AgNa2AsSe2 [I-4m2], Ni on Na's site; ML-DD-RSH-CAM (remark: further charges may be stable); trap level Et − Ev (+1/0): 1.03 eV